Values estimated by a neural network for possibly hypothetical materials

MgSr2TeO6 [C2/m, no. 12], N_O
functional: ML-r2SCAN with HSE06 band edges
remark: further charges may be stable
charge-state transition level (-1/0) referenced to the VBM: 2.30 eV

magnesium pyrophosphate [C2/m, no. 12], Li_Mg
functional: ML-r2SCAN with HSE06 band edges
remark: further charges may be stable
charge-state transition level (-1/0) referenced to the VBM: 1.82 eV

AlK3As2 [P-1, no. 2], Al_As
functional: ML-r2SCAN+rVV10 with HSE06 band edges
remark: further charges may be stable
charge-state transition level (-1/0) referenced to the VBM: 0.68 eV

Sr3Al2S6 [C2/c], S on Al's site
functional: ML-r2SCAN with HSE06 band edges
remark: further charges may be stable
charge-state transition level (-1/0) referenced to the VBM: 1.39 eV

Ge(TeO3)2 [P21/c], N on Te's site
functional: ML-DD-RSH-CAM
remark: further charges may be stable
charge-state transition level (-1/0) referenced to the VBM: 3.07 eV

W2InCuO8 [C2/c, no. 15], v_Cu
functional: ML-r2SCAN with HSE06 band edges
remark: further charges may be stable
charge-state transition level (-1/0) referenced to the VBM: 0.17 eV

Ba4US6 [R-3c], Ba vacancy
functional: ML-r2SCAN+rVV10 with HSE06 band edges
remark: further charges may be stable
charge-state transition level (-1/0) referenced to the VBM: 0.57 eV

Rb3BAs2 [C2/c, no. 15], Be_B
functional: ML-DD-RSH-CAM
remark: further charges may be stable
charge-state transition level (-1/0) referenced to the VBM: 1.25 eV

lead titanate [P4mm, no. 99], H_i
functional: ML-HSE06
remark: further charges may be stable
charge-state transition level (-1/0) referenced to the VBM: 3.08 eV

silicon carbide [P63mc, no. 186], Al_Si
functional: ML-r2SCAN
remark: further charges may be stable
charge-state transition level (-1/0) referenced to the VBM: 0.31 eV

magnesium thioaluminate [Pnma, no. 62], v_S
functional: ML-HSE06
remark: further charges may be stable
charge-state transition level (-1/0) referenced to the VBM: 3.91 eV

praseodymium(III) oxide [C2/m, no. 12], Cl_O
functional: ML-r2SCAN with HSE06 band edges
remark: further charges may be stable; 4f levels left out
charge-state transition level (-1/0) referenced to the VBM: 4.88 eV

ZnY2S4 [Pnma, no. 62], Zn-site vanadium
functional: ML-r2SCAN with HSE06 band edges
remark: further charges may be stable
charge-state transition level (-1/0) referenced to the VBM: 3.23 eV

C12H10I3N2Sb [P-1, no. 2], v_N
functional: ML-HSE06
remark: further charges may be stable
charge-state transition level (-1/0) referenced to the VBM: 1.59 eV

BeSiAs2 [I-42d, no. 122], Sb_Si
functional: ML-HSE06
remark: further charges may be stable
charge-state transition level (-1/0) referenced to the VBM: 1.73 eV

SnSeS [P3m1, no. 156], Al_Sn
functional: ML-HSE06
remark: further charges may be stable
charge-state transition level (-1/0) referenced to the VBM: 0.55 eV

YN [F-43m], Zr on Y's site
functional: ML-HSE06
remark: further charges may be stable
charge-state transition level (-1/0) referenced to the VBM: 3.08 eV

SnS2 [R-3m], F on S's site
functional: ML-DD-RSH-CAM
remark: further charges may be stable
charge-state transition level (-1/0) referenced to the VBM: 2.45 eV

CuAl3P2Se2 [P-4m2], Si on Al's site
functional: ML-r2SCAN with HSE06 band edges
remark: further charges may be stable
charge-state transition level (-1/0) referenced to the VBM: 1.82 eV

CdAg2SiTe4 [I-42m, no. 121], Al_Si
functional: ML-HSE06
remark: further charges may be stable
charge-state transition level (-1/0) referenced to the VBM: 0.05 eV

K8As2Te [Immm, no. 71], W_Te
functional: ML-r2SCAN+rVV10 with HSE06 band edges
remark: further charges may be stable
charge-state transition level (-1/0) referenced to the VBM: 1.35 eV

SnZnBaS4 [Fdd2, no. 43], Ni_Sn
functional: ML-r2SCAN+rVV10 with HSE06 band edges
remark: further charges may be stable
charge-state transition level (-1/0) referenced to the VBM: 1.21 eV

BeAg2SiSe4 [I-4, no. 82], Al_Si
functional: ML-r2SCAN with HSE06 band edges
remark: further charges may be stable
charge-state transition level (-1/0) referenced to the VBM: 0.14 eV

CsNb4Br11 [Pmma], S on Br's site
functional: ML-r2SCAN+rVV10 with HSE06 band edges
remark: further charges may be stable
charge-state transition level (-1/0) referenced to the VBM: 0.90 eV

ZrGeO4 [I41/amd], Zr vacancy
functional: ML-HSE06
remark: further charges may be stable
charge-state transition level (-1/0) referenced to the VBM: 1.83 eV

PbAlMnLa2O7 [P21, no. 4], v_Mn
functional: ML-r2SCAN with HSE06 band edges
remark: further charges may be stable
charge-state transition level (-1/0) referenced to the VBM: 0.80 eV

Sr2TiO4 [I4/mmm], Cr on Sr's site
functional: ML-r2SCAN with HSE06 band edges
remark: further charges may be stable
charge-state transition level (-1/0) referenced to the VBM: 3.32 eV

Nb3CuO8 [P21/c, no. 14], N_O
functional: ML-r2SCAN with HSE06 band edges
remark: further charges may be stable
charge-state transition level (-1/0) referenced to the VBM: 0.14 eV

NaCrP2S6 [Fdd2], Na vacancy
functional: ML-HSE06
remark: further charges may be stable
charge-state transition level (-1/0) referenced to the VBM: 0.48 eV

CaMg3O4 [P-43m, no. 215], Ga_O
functional: ML-HSE06
remark: further charges may be stable
charge-state transition level (-1/0) referenced to the VBM: 4.25 eV

CuBS2 [I-42d], As on S's site
functional: ML-r2SCAN with HSE06 band edges
remark: further charges may be stable
charge-state transition level (-1/0) referenced to the VBM: 1.24 eV